Approximate values: calculated results with some random noise added.

In the case of a defect pair of Sn replacing Hf and S replacing O in monoclinic hafnium(IV) oxide (remark: a level of S_O–Sn_Hf may be missing), the metastable transition level (4+/5+) below E_c from approximate HSE06 is about 5.35 eV.
Note on a defect pair of F at an interstitial site and C replacing O in α-quartz silicon(IV) oxide (P3_221, trigonal) (remark: C_O–F_i(-3) can rearrange into a lower defect; C_O–F_i(-3) may not be converged; C_O–F_i can rearrange into a lower defect): metastable triple acceptor level (3-/2-) below E_c with approximate HSE06 is about 1.9 eV.
What does approximate HSE06 give for the metastable acceptor level (1-/0) below E_c of a defect pair of H at an interstitial site and Ca replacing Zr in monoclinic zirconium(IV) oxide (P2_1/c, monoclinic)? about 4.2 eV.
For a defect pair of H at an interstitial site and F replacing O in wurtzite beryllium monoxide, the approximate HSE06 metastable triple acceptor level (3-/2-) below E_c is about -0.4 eV.
Approximate HSE06 | a defect pair of F replacing O and B replacing Si in sinoite (disilicon dinitride oxide) (remark: B_Si–F_O(-2) is lower with its parts further apart; the host may rearrange around B_Si–F_O(-2)) | metastable double acceptor level (2-/1-) below E_c | about 1.31 eV
The approximate HSE06 functional places the metastable triple donor level (2+/3+) below E_c for a defect pair of H at an interstitial site and N replacing O in wurtzite zinc monoxide (P6_3mc, hexagonal) at 2.0 eV.
If approximate HSE06 is used for a defect pair of C replacing Ga and As replacing N in wurtzite gallium mononitride (remark: As_N–C_Ga can rearrange into a lower defect), the resulting metastable triple donor level (2+/3+) below E_c is about 2.76 eV.
Question: For N replacing O in InGaZnO4 (indium gallium zinc oxide) (P2/m, monoclinic, an ordered alloy), what is the metastable double donor level (1+/2+) below E_c in approximate HSE06? Answer: 1.46 eV.
What does approximate HSE06 give for the metastable donor level (0/1+) below E_c of Y on La's site next to Zr on La's site in hexagonal La2O3 (P-3m1)? 0.3 eV.
Our approximate HSE06 estimate of the metastable double donor level (1+/2+) below E_c for a defect pair of O replacing P and Be replacing In in zinc-blende indium monophosphide is about 0.4 eV.
The metastable double donor level (1+/2+) below E_c that approximate HSE06 assigns to a defect pair of a P vacancy defect and Sn replacing In in zinc-blende indium monophosphide (F-43m, cubic) is about 0.51 eV.
System: a defect pair of Ca replacing Hf and Ca replacing Hf in baddeleyite-type hafnium(IV) oxide (remark: the host may rearrange around Ca_Hf–Ca_Hf(-2)); functional: approximate HSE06; metastable triple acceptor level (3-/2-) below E_c: about 3.3 eV.
Approximate HSE06 puts the metastable donor level (0/1+) below E_c for a defect pair of a P vacancy defect and O replacing P in zinc-blende indium monophosphide (F-43m, cubic) (remark: the host may rearrange around O_P–v_P(0)) at 0.31 eV.
The value we adopt for the approximate HSE06 metastable transition level (7-/6-) below E_c of a defect pair of the O self-interstitial and Ta replacing Hf in HfZrO4 (hafnium zirconate) (Pc, monoclinic, an ordered alloy) (remark: the host may rearrange around Ta_Hf–O_i(-7); Ta_Hf–O_i(-7) may not be converged; some electrons of Ta_Hf–O_i(-7) may be the host's own) is 0.30 eV.
The approximate HSE06 data give the metastable donor level (0/1+) below E_c for a defect pair of Ti replacing Zr and C replacing O in monoclinic zirconium(IV) oxide (P2_1/c, monoclinic) as about 2.15 eV.
Method: approximate HSE06; property: metastable acceptor level (1-/0) below E_c; structure: a defect pair of Al replacing Hf and Al replacing Hf in ferroelectric orthorhombic hafnium(IV) oxide (remark: the host may rearrange around Al_Hf–Al_Hf(0)); value: about 3.50 eV.
Question: For Zr on Hf's site next to interstitial O in HfO2 (Pca21), what is the metastable donor level (0/1+) below E_c in approximate HSE06? Answer: about 5.17 eV.
[approximate HSE06] The metastable double donor level (1+/2+) below E_c for Sr on Hf's site next to W on Hf's site in monoclinic HfO2 (P21/c) (remark: the host may rearrange around Sr_Hf–W_Hf(+2)) is about 4.9 eV.
